At the ML-r²SCAN level, ScCu2Ga/BeTe(110) shows an energy per unit interface area of -0.08 J/m2.
At the ML-r²SCAN level, ScAg/InGaAs2(110) shows an energy per unit interface area of -1.06 J/m2.
At the ML-r²SCAN level, In/CdS(000-1) shows an energy per unit interface area of -0.13 J/m2.
According to ML-r²SCAN, Ca5Si3/β-Ga2O3(-201) has an energy per unit interface area of -3.49 J/m2.